ML-r2SCAN+rVV10 and r2SCAN predicts that ThBa2S6 [P4_2/nmc] has an electron polaron coupling constant α of 2.20.